Rough figures, taken from calculations and perturbed at random

| Crystal | Symmetry | System | Theory | Remark | Result |
|---|---|---|---|---|---|
| β-Ga2O3 | - | Li(Ga)–H(i) center | approximate HSE06 | - | transition level below conduction band (+1/0) 2.69 eV |
| monoclinic HfO2 | - | Lu(Hf)–V(O) center | approximate HSE06 | - | transition level below conduction band (0/-1) 0.48 eV |
| ZrHfO4 | Pc | Ga(Hf)–Ta(Hf) center, ordered arrangement of the alloy atoms | approximate HSE06 | - | transition level below conduction band (-1/-2) 0.1 eV |
| 4H-SiC | P63mc | S on C's site next to interstitial O | approximate HSE06 | at or just beyond a band edge in HSE06 | transition level below conduction band (0/-1) 0.45 eV |
| GaAs | - | Cu(Ga)–Se(As) center | approximate HSE06 | - | transition level below conduction band (0/-1) 1.36 eV |
| ZnGaInO4 | P2/m | Li(Zn)–N(O) center, ordered arrangement of the alloy atoms | approximate HSE06 | - | transition level below conduction band (-1/-2) 0.26 eV |
| monoclinic ZrO2 | P21/c | Ga on Zr's site next to Sr on Zr's site | approximate HSE06 | the host may rearrange around Ga_Zr–Sr_Zr(-1) | transition level below conduction band (-1/-3) 2.9 eV |
| sapphire (Al2O3) | - | Y(Al)–Y(Al) center | approximate HSE06 | - | transition level below conduction band (+2/+1) 8.04 eV |
| sinoite (Si2N2O) | - | Al(Si)–P(Si) center | approximate HSE06 | - | transition level below conduction band (+1/0) 6.78 eV |
| zinc-blende ZnSe | F-43m | In on Zn's site next to a vacancy of Zn | approximate HSE06 | - | transition level below conduction band (0/-1) 2.35 eV |
| AlAs | - | C(As)–H(i) center | approximate HSE06 | - | transition level below conduction band (0/-2) 0.31 eV |